Predictions of a model fitted to DFT.

Calculations on Cu3Mo6Pd5Pt10 (space group Fmm2) with ML-DFT-r2SCAN yield a cohesive energy E_c including the spin-orbit interaction of 5.16 eV atom⁻¹.